The (010) surface of MgPdCd2 [Cmcm] was studied in ML-DFT-r2SCAN, where its workfunction equals 3.77 eV. Nb on Te's site in BaNb2TeO9 [P21] was studied in ML-r2SCAN with HSE06 band edges (remark: further charges may be stable), where its acceptor level (0/-) above Ev equals 1.15 eV.